The following values are all machine-learning estimates of the named functional's results, rather than calculations or measurements. Some random noise has been added.

Evaluating the best-site segregation energy for N on the Si sublattice at the buried interface of ScIr-covered Si(111) (remark: an idealized interface) with ML-estimated r2SCAN gives -2.4 eV.
The ML-estimated r2SCAN+rVV10 interfacial work of separation (both surfaces relaxed, impurity retained by the one that binds it more strongly) for the Ta(110)/HfO2(101) (tetragonal zirconia structure) interface with 5.9 atoms/nm² of B (remark: this method failed a lab check: a work of adhesion's change between two substrates) is 2.5 J/m².
The segregation energy (best interface site versus semiconductor bulk, negative values favour pile-up) for interstitial Al sitting between the YZn film and the Si(110) surface (remark: an idealized interface), according to ML-estimated r2SCAN, is -1.8 eV.
Evaluating the work of separation after relaxation for Al3Sc(111) on NbB(010) (CrB structure) with 9.6 atoms of F per square nanometre where the two meet (remark: not checked against measurements) with ML-estimated r2SCAN gives about 1.2 J/m2.
Our ML-estimated r2SCAN estimate of the relaxed film-substrate work of separation for Co2Si-type Ni2Si(210) coated with Os(0001), with H at a coverage of 0.68 ML at the boundary (remark: not checked against measurements) is 2.0 J/m2.
[ML-estimated HSE06] The total binding energy (energy released on assembling the neutral cluster from isolated neutral defects) for the SbSn2V cluster in germanium is about 2.57 eV.
